Estimated by a model fitted to DFT

According to ML-predicted r2SCAN+rVV10, Fm-3m Ac(111) on R-3c Ga2O3(0001) (remark: this method failed a lab check: work of separation) has a work of interfacial separation of 2.34 J m⁻².
According to ML-predicted r2SCAN+rVV10, LiO(10$\bar{1}$2) [P6$_{3}$/mmc] with a TaN(100) [Fm$\bar{3}$m] overlayer (remark: this method failed a lab check: work of separation) has a work of interfacial separation of 6.72 J m⁻².